Estimated by a model fitted to DFT

ZnSe, W–H defect pair (W_{Zn}–H_{i}) by ML-HSE06 hybrid DFT (remark: shallow levels aren't counted) → acceptor ionization energy (0/1−) 2.12 eV
rhombohedral AlLaO3 in R-3c, No. 167, Hf–Nb defect pair (Hf_{Al}–Nb_{Al}) by surrogate HSE06 hybrid DFT (remark: shallow levels aren't counted) → (3+/2+) thermodynamic transition level above the valence band edge 3.59 eV
GaN, Sn–Li defect pair (Sn_{Ga}–Li_{i}) by ML-predicted HSE06 hybrid DFT → complex binding energy (positive means attraction) for Fermi energy at the conduction band edge -0.13 eV
cubic BAs in F-43m, No. 216, interstitial H (H_{i}) diffusion, zinc-blende, q=+1 by surrogate r2SCAN meta-GGA → migration barrier 0.64 eV
cubic TaC in Fm-3m, No. 225, migration of the Be_{Ta}–Vac_{Ta} pair, rock-salt by ML-estimated r2SCAN meta-GGA → migration barrier 4.54 eV
monoclinic HfO2 in P21/c, Br on O's site next to Nb on Hf's site by estimated HSE06 hybrid DFT (remark: shallow levels aren't counted) → (1−/2−) thermodynamic transition level above the valence band edge 5.34 eV
AlN, Cd–Li defect pair (Cd_{Al}–Li_{Al}) by estimated HSE06 hybrid DFT → complex binding energy (positive means attraction) for neutral pair from neutral constituents 0.53 eV
zircon-type HfSiO4, C–N defect pair (C_{O}–N_{O}) by ML-estimated HSE06 hybrid DFT → complex binding energy (positive means attraction) for C_{O}^• + N_{O}′ ⇌ (C_{O}-N_{O})^× 2.16 eV
zircon (ZrSiO4), Al–Cd defect pair (Al_{Si}–Cd_{Si}) by estimated HSE06 hybrid DFT (remark: shallow levels aren't counted) → acceptor ionization energy (0/1−) 0.91 eV
rutile (TiO2), Ga–S defect pair (Ga_{Ti}–S_{O}) by surrogate HSE06 hybrid DFT → complex binding energy (positive means attraction) for Ga_{Ti}′ + S_{O}^•• ⇌ (Ga_{Ti}-S_{O})^• 0.51 eV
Si, In–Pd defect pair (In_{Si}–Pd_{Si}) by ML-estimated HSE06 hybrid DFT (remark: shallow levels aren't counted) → acceptor ionization energy (0/1−) 0.76 eV
InP, As–Y defect pair (As_{P}–Y_{In}) by ML-HSE06 hybrid DFT → complex binding energy (positive means attraction) for Fermi energy at the valence band edge -0.02 eV